Estimates, from a fitted model

# ML-estimated elastic constant C11 [gigapascals]; ML-estimated total thermal conductivity [W m⁻¹ K⁻¹]; ML-estimated formation enthalpy [eV/atom]; ML-estimated mean atomic volume [Å³]; ML-estimated melting point [kelvin]
InAsS4, 36.2 2.06 -0.35 25 900
Dy2.44CoMg2.56 [F-43m, #216], 80 7.0 -0.17 24 974
ZnCsF3, 81 2.01 -2.86 17.1 991
Cs3CaF5, 54 0.89 -3.36 23 1118
RbAsPd, 55 6.8 -0.51 28 1041
Zr0.97O0.04Se1.96, 117 5.5 -1.54 25 1597
DyCs, 14.0 2.68 0.10 58 786
PbI5Hg3, 26.4 0.314 -0.39 38 548
TiW2O8, 151 3.70 -2.46 16.6 1591
Ag5Te3 [I4/mcm, #140], 76 0.63 -0.11 24 1036
FePO2, 171 6.4 -1.72 12.2 1260
Ni17Si31, 195 46.6 -0.30 13.1 1378
CuAg3, 135 343 0.03 15.8 1176
F6Rb2S, 24.7 0.88 -2.25 17.3 606
Ni3Tl0.92Al0.08, 194 9.7 0.01 13.2 1238
Pb9Rb5, 28.8 0.85 -0.26 39 740